Machine-learning estimates, not calculations

Crystal  Theory  Remark  Work of separation [J/m²]
Cu(110) grown on Rb₂PtS₂(001)  ML-predicted r2SCAN+rVV10  this method failed a lab check: work of separation  0.5
LaRh(010) grown on Be(0001)  ML-predicted r2SCAN+rVV10  -  2.2
PdGe(011) grown on BaZrN₂(001)  ML-predicted r2SCAN+rVV10  this method failed a lab check: work of separation  1
Al(001) on YSi(010) (CrB structure)  ML-predicted r2SCAN+rVV10  this method has passed no lab check, and failed one on pairs that react  1.8
TaO₂(100) grown on Co₂MnSn(100)  ML-predicted r2SCAN+rVV10  -  2.1
HfSi(001) grown on TaTe₄(100)  ML-predicted r2SCAN+rVV10  -  1
Ac(100) grown on YNi₂(100)  ML-predicted r2SCAN+rVV10  -  2.4
hexagonal MoS₂(0001) grown on Cu₃TaSe₄(110)  ML-predicted r2SCAN+rVV10  -  0.4
Na(100) grown on PtGe₂(110)  ML-predicted r2SCAN+rVV10  -  1.3
YbIn(111) grown on CaI₂(0001)  ML-predicted r2SCAN+rVV10  this method failed a lab check: work of separation  0.3
Pmmn RuB2(110) on F-43m GaAs(110)  ML-predicted r2SCAN+rVV10  this method failed a lab check: work of separation  2
Li₃As(0001) grown on CeO₂(111)  ML-predicted r2SCAN+rVV10  -  1
LiF(100) grown on Si(111)  ML-predicted r2SCAN+rVV10  -  0.5
V₂AlC(10-10) grown on CoSn₂(101)  ML-predicted r2SCAN+rVV10  -  1.8
B₁₃C₂(01-15) grown on V₃B₂(100)  ML-predicted r2SCAN+rVV10  -  4.9
Ga(010)/N-terminated TaN(11−21) (ε-TaN type) interface  ML-predicted r2SCAN+rVV10  this method has passed no lab check, and failed one on pairs that react  2
Cu₂MgSiS₄(010) grown on KLaO₂(0001)  ML-predicted r2SCAN+rVV10  -  0.3
Ta₂Se(001) grown on Ir₃Ge₇(100)  ML-predicted r2SCAN+rVV10  -  0.7
I4/mcm Ta2Ni(110) on P63/mmc CuS(0001)  ML-predicted r2SCAN+rVV10  -  4.4
TiC(100) grown on cubic CsPbBr₃(100)  ML-predicted r2SCAN+rVV10  this method failed a lab check: work of separation  0.6
P63/mmc Tl(10-10) on P-3m1 Co2AlSi2(01-11)  ML-predicted r2SCAN+rVV10  -  1.3
CuAl₂(211) grown on Zr₂InN(0001)  ML-predicted r2SCAN+rVV10  -  3.7
V₈N(100) grown on TaNi₃(010)  ML-predicted r2SCAN+rVV10  -  5.4
HoTe(100) grown on ZnWO₄(010)  ML-predicted r2SCAN+rVV10  this method failed a lab check: work of separation  0.9